Surrogate-model predictions

BaMoO₃(110) deposited on ZnGeAs₂(110) | ML-estimated r2SCAN+rVV10 (remark: this method failed a lab check: work of separation) | work of separation per unit area: 1.1 J m-2
TiSi(110) deposited on LiNbO₂(0001) | ML-estimated r2SCAN+rVV10 (remark: this method failed a lab check: work of separation) | work of separation per unit area: 0.89 J m-2
P42/mnm CoGa3(001) on Fm-3m Ca(100) | ML-estimated r2SCAN+rVV10 | work of separation per unit area: 2.11 J m-2
Y₃Ge₄(001) deposited on CaBr₂(010) | ML-estimated r2SCAN+rVV10 (remark: this method failed a lab check: work of separation) | work of separation per unit area: 0.59 J m-2
fcc Co(111) deposited on Co₂B(211) | ML-estimated r2SCAN+rVV10 | work of separation per unit area: 4.66 J m-2
LuTaO₄(010) deposited on BaWO₄(101) | ML-estimated r2SCAN+rVV10 | work of separation per unit area: 0.61 J m-2
I-4 ZnIn2Se4(100) on Fm-3m Li2S(110) | ML-estimated r2SCAN+rVV10 | work of separation per unit area: 0.21 J m-2
ZnTe(100) deposited on GaS(0001) | ML-estimated r2SCAN+rVV10 | work of separation per unit area: 0.23 J m-2
BaNb₄O₆(100) deposited on Ag₂F(10-10) | ML-estimated r2SCAN+rVV10 | work of separation per unit area: 2.4 J m-2
NdMg₂(110) deposited on GaGeTe(0001) | ML-estimated r2SCAN+rVV10 (remark: this method failed a lab check: work of separation) | work of separation per unit area: 0.96 J m-2
Ti₂O(0001) deposited on Ni₃N(0001) | ML-estimated r2SCAN+rVV10 | work of separation per unit area: 6.35 J m-2
Nb₂AlC(0001) deposited on Hf₅Ge₃(10-10) | ML-estimated r2SCAN+rVV10 | work of separation per unit area: 4.4 J m-2
InSbS₃(001) deposited on SiSe₂(100) | ML-estimated r2SCAN+rVV10 | work of separation per unit area: 0.15 J m-2
P212121 KAs(001) on Pnnm OsSb2(101) | ML-estimated r2SCAN+rVV10 | work of separation per unit area: 0.8 J m-2
RuAl(110) deposited on TaSi₂(0001) | ML-estimated r2SCAN+rVV10 | work of separation per unit area: 4.85 J m-2
YIr₂(111) deposited on Ga₄GeO₈(20-1) | ML-estimated r2SCAN+rVV10 (remark: this method failed a lab check: work of separation) | work of separation per unit area: 1.49 J m-2